Fe3Co2Si3 (I-42d) by ML-r2SCAN -> predicted band gap 0.0 eV
C$_8$H$_{12}$P$_2$O$_5$ (P$\bar{1}$) by ML-r²SCAN+rVV10 -> predicted band gap 4.5 eV